Read every value below as a machine-learned estimate of what the stated method would give, not as a calculation or measurement. Some random noise has been added.

[surrogate HSE06] The binding energy Eb for neutral defects (energy released on pairing) for a defect pair of a S interstitial and a Cu interstitial in rutile TiO2 is 1.3 eV.
Surrogate HSE06 predicts the association energy (neutral pair from neutral constituents, isolated defects minus complex) for the hafnium–palladium complex (Hf_i–Pd_i) in B1 MgO to be 3.3 eV.
Within the surrogate HSE06 approximation, the E_bind (neutral pair from neutral constituents, positive = bound) for a complex of a Zn dopant on a W site and a Si dopant on a S site in 2H-WS2 takes the value about 1.07 eV.
Evaluating the pairing energy for neutral pair from neutral constituents (isolated defects minus complex) for a defect pair of Bi substituting for Al and the Li interstitial in B3 aluminum arsenide with surrogate HSE06 gives 0.5 eV.
Next is interstitial Al next to interstitial Zn in tetragonal SrTiO3 (I4/mcm), where surrogate HSE06 puts the Eb (neutral pair from neutral constituents, > 0 is attractive) at 0.34 eV.
